Estimates from a network trained on simulations for known or invented materials (not calculations).

| formula | method | n-type Schottky barrier height [eV] |
|---|---|---|
| interface between Pt(111) and PbWO4(001) (scheelite type) | ML-r2SCAN+rVV10 with HSE06 band edges | 2.2 |
| Ta(110) on Ga2O3(01−12) (corundum structure) | ML-r2SCAN+rVV10 with HSE06 band edges | 0.6 |